PCoAs2O7 in P1 was studied in ML-r2SCAN+U, where its estimated lowest direct bandgap equals 3.45 eV.
Al₄As₄SSr in R3m was studied in ML-r2SCAN meta-GGA, where its c_V(298 K) equals 0.424 J g⁻¹ K⁻¹.
La₂O₆TaTl in P2₁ (300 K) was studied in ML-r2SCAN meta-GGA, where its LTC along the c-axis equals 1.20 W m-1 K-1.
Within ML-r2SCAN+rVV10 shifted to the HSE06 gap, Br₂ClCrH₇O₄P₅ in Pna2₁ is found to have an ideal solar cell efficiency η (thickness L = 0.5 μm, direct absorption) of 1.8 %.
Within ML-r2SCAN+rVV10, HfGe11S24 in P2 is found to have a cohesive energy of 3.93 eV atom⁻¹.
Pr2CuAs in P21/m was studied in ML-r2SCAN meta-GGA, where its minimum plasma energy ħω_p equals 1.87 eV.
Within ML-r2SCAN meta-GGA, Ga3Be in P6322 is found to have a ρ_0λ product of 8.4 ×10⁻¹⁶ Ω m².
Ni₃Ti₄V in P4/mmm was studied in ML-r2SCAN meta-GGA, where its maximum phonon frequency equals 305 cm⁻¹.